Estimated by a model fitted to DFT

We ran ML-estimated r²SCAN+rVV10 on Fm-3m Ni(100) on Immm Rb2PtS2(013) (remark: this method failed a lab check: work of separation) and found that its W_sep is 1.68 J/m².

When cubic TbMg(110) on top of cubic KMgH3(100) is calculated with ML-estimated r²SCAN+rVV10 (remark: this method failed a lab check: work of separation), the W_sep is 0.74 J/m².

When cubic Pb(111) on top of orthorhombic CuSe2(010) is calculated with ML-estimated r²SCAN+rVV10, the W_sep is 0.67 J/m².

We ran ML-estimated r²SCAN+rVV10 on hexagonal Lu(0001) on top of hexagonal NiSb(10-11) and found that its W_sep is 3.6 J/m².

We ran ML-estimated r²SCAN+rVV10 on cubic Fe4N(110) on top of tetragonal HgCdTe2(112) [zincblende (110)] (remark: this method failed a lab check: work of separation) and found that its W_sep is 1.72 J/m².

We ran ML-estimated r²SCAN+rVV10 on trigonal Ta2N(0001) on top of tetragonal CoSn2(100) and found that its W_sep is 3.25 J/m².

When cubic LaS(100) on top of cubic ZnTe(110) is calculated with ML-estimated r²SCAN+rVV10 (remark: this method failed a lab check: work of separation), the W_sep is 0.83 J/m².

When the Li(110)/rutile-type TiO2(100) interface is calculated with ML-estimated r²SCAN+rVV10 (remark: this method failed a lab check: a work of adhesion's change between two substrates), the W_sep is 1.81 J/m².

We ran ML-estimated r²SCAN+rVV10 on P4/mmm NbIr(110) on C2/m CoGe(001) and found that its W_sep is 4.5 J/m².

We ran ML-estimated r²SCAN+rVV10 on cubic GdSb(100) on top of TiO2(100) [P4_2/mnm] (remark: this method failed a lab check: work of separation) and found that its W_sep is 1.32 J/m².

We ran ML-estimated r²SCAN+rVV10 on hexagonal NbSe2(0001) on top of orthorhombic Fe3C(110) and found that its W_sep is 1.47 J/m².

When monoclinic NbAs2(001) on top of rhombohedral RhF3(01-12) is calculated with ML-estimated r²SCAN+rVV10 (remark: this method failed a lab check: work of separation), the W_sep is 3 J/m².